Estimated by a model fitted to DFT

When Pnma GeSe(100) on C2/m Ga2O3(100) is calculated with surrogate r²SCAN+rVV10, the work per unit area to separate the interface into two free surfaces is 0.45 J/m².
We ran surrogate r²SCAN+rVV10 on Ca(001) on SnO(001) (litharge structure) (remark: this method failed a lab check: a work of adhesion's change between two substrates) and found that its reversible work per unit area to separate the interface into two free surfaces is 0.57 J/m².